{"compound": "Ru(10-10)/SnS2 monolayer junction", "method": "ML-r2SCAN+rVV10", "unrelaxed work of separation [J/m²]": 7.22}
{"compound": "Re(0001)/MoS2 monolayer junction", "method": "ML-r2SCAN+rVV10", "unrelaxed work of separation [J/m²]": 1.61}
{"compound": "In(101)/SnS monolayer junction", "method": "ML-r2SCAN+rVV10", "unrelaxed work of separation [J/m²]": 0.50}
{"compound": "IrO2(110)/SnO monolayer junction", "method": "ML-r2SCAN+rVV10", "unrelaxed work of separation [J/m²]": 2.11}
{"compound": "monolayer MoSSe (Se side down) on Pb(100)", "method": "ML-r2SCAN+rVV10", "unrelaxed work of separation [J/m²]": 0.38}
{"compound": "Ti3C2Cl2/TiS3 monolayer junction", "method": "ML-r2SCAN+rVV10", "unrelaxed work of separation [J/m²]": 0.28}
{"compound": "monolayer SnSe on NbS2", "method": "ML-r2SCAN+rVV10", "unrelaxed work of separation [J/m²]": 0.49}
{"compound": "monolayer Sb2Te3 on Os(0001)", "method": "ML-r2SCAN+rVV10", "unrelaxed work of separation [J/m²]": 2.02}
{"compound": "TiN(110)/ZrS3 monolayer junction", "method": "ML-r2SCAN+rVV10", "unrelaxed work of separation [J/m²]": 2.94}
{"compound": "Cd(0001)/ZrNCl monolayer junction", "method": "ML-r2SCAN+rVV10", "unrelaxed work of separation [J/m²]": 0.36}
{"compound": "VTe2/WS2 monolayer junction", "method": "ML-r2SCAN+rVV10", "unrelaxed work of separation [J/m²]": 0.29}
{"compound": "IrTe2/HfSe2 monolayer junction", "method": "ML-r2SCAN+rVV10", "unrelaxed work of separation [J/m²]": 0.28}
{"compound": "monolayer PtS2 on Ni(111)", "method": "ML-r2SCAN+rVV10", "unrelaxed work of separation [J/m²]": 1.77}
{"compound": "PdTe2/ZrNCl monolayer junction", "method": "ML-r2SCAN+rVV10", "unrelaxed work of separation [J/m²]": 0.20}
{"compound": "VTe2/MoSe2 monolayer junction", "method": "ML-r2SCAN+rVV10", "unrelaxed work of separation [J/m²]": 0.30}
{"compound": "monolayer WSSe (Se side down) on RhTe2", "method": "ML-r2SCAN+rVV10", "unrelaxed work of separation [J/m²]": 0.31}